# Learned estimates of DFT results for possibly hypothetical materials (not calculations)

| Crystal | Symmetry | System | Functional | Remark | Result |
|---|---|---|---|---|---|
| melt-quenched amorphous Si0.77B0.13Al0.1O1.89 | - | - | ML-r²SCAN with HSE06's shift | a learned potential made the glass; this method failed a lab check | estimated Tauc gap energy E_T 7.63 eV |
| cubic barium gallium tantalum oxide Ba2GaTaO6 | Fm-3m | potassium on the barium site (K(Ba)), in the growth environment that most promotes this defect | ML-r²SCAN with HSE06 band edges | further charges may be stable | defect formation energy E^f for a mid-gap Fermi level -0.40 eV |
| (001)-oriented monoclinic C5H5N5 surface | P2_1/c | from the bulk band edges | ML-HSE06 | - | ionization energy 7.50 eV |
| NaTaO3/NaNb0.5Ta0.5O3 heterojunction, strained to NaSbO3 (001) | - | - | an ML model of a dielectric-dependent hybrid with spin–orbit coupling | this method failed a lab check | E_v(NaTaO3) - E_v(NaTa0.5Nb0.5O3) -0.12 eV |
| orthorhombic AlZnBO4 | Pnma | hydrogen interstitial (H(i)) | an ML model of the study of a defect (r²SCAN, against HSE06's band edges) | further charges may be stable | defect formation energy at mid-gap under the most favorable growth conditions 1.49 eV |
| melt-quenched amorphous Ta0.36Si0.26Ti0.23Nb0.15O2.25 | - | - | ML-r²SCAN | a learned potential made the glass | static relative permittivity 14.5 |
| melt-quenched amorphous Ga0.54Al0.04Ge0.42 | - | - | ML-r²SCAN+D3 | a learned potential made the glass | estimated gap without tail states 1.59 eV |
| orthorhombic NiMgBa2H6Br2 | Pnma | - | ML-r²SCAN and r²SCAN+rVV10 | - | ε_∞ 4.21 |
| rhombohedral barium tantalum fluoride BaTa2F12 | R3 | - | ML-r²SCAN | - | bulk modulus B_0 16.8 GPa |
| Y2InHf3N3 | C2/m | - | ML-r²SCAN | - | estimated electronic band gap 0.00 eV |
| MgZrNiIr | F-43m | - | ML-r²SCAN | - | E_form -0.59 eV per atom |
| La0.5Y0.5Al0.5Ga0.5O3/Ag0.5K0.5NbO3 heterojunction, strained to PrScO3 (001) | - | - | an ML model of a dielectric-dependent hybrid with spin–orbit coupling | this method failed a lab check | E_v(La0.5Y0.5Al0.5Ga0.5O3) - E_v(K0.5Ag0.5NbO3) -0.52 eV |
| amorphous In24Ge22As7Te47 | - | - | ML-r²SCAN+rVV10 | a learned potential made the glass | Young's modulus 29.9 GPa |
| ZrN (100)/ML Bi2Se3 | - | - | ML-r²SCAN+rVV10 | - | unrelaxed work of separation W_sep 1.71 J m-2 |
| Mg in W at 600 K | - | - | ML-r²SCAN | - | free energy of grain boundary segregation -0.77 eV |
| cubic intermetallic NbPt3 | Pm-3m | - | ML-r²SCAN, from the Fermi surface | - | mean plasma frequency 4.55 eV |
| orthorhombic Sb4TeWO12 | Pmn2_1 | fluorine on the oxygen site (F(O)) | ML-HSE06 | further charges may be stable | donor level (+/0) above E_v 2.61 eV |
| InP/MgSe on InP(001) | - | - | ML-HSE06 with spin–orbit coupling | this method failed a lab check | E_c(MgSe) - E_c(InP) 0.79 eV |
| hexagonal intermetallic Rh3Ni2Sr | P-62m | - | ML-r²SCAN | - | resistivity ρ at 300 K 33.1 μΩ-cm |
| tetragonal ordered Mg0.2Zn0.8Se | I-4 | - | ML-DD-RSH-CAM with spin-orbit coupling | - | estimated electronic band gap 3.16 eV |
| Sc2Se2Te | C2/m | - | ML-HSE06 | - | ε_∞ 8.7 |
| amorphous Al55As45 oxide | - | - | an ML model of a learned potential | - | density 3.29 g/cm³ |
| Ra3Sc6TeO15 | Cmcm | - | ML-r²SCAN | - | Tr(κ_L)/3 of the isotopically pure material at 300 K (BTE, r2SCAN functional) 3.7 W/m·K |
| orthorhombic Pd2SnCo2Zn8Zr2 | Pmma | - | ML-r²SCAN | - | bulk modulus B_0 123 GPa |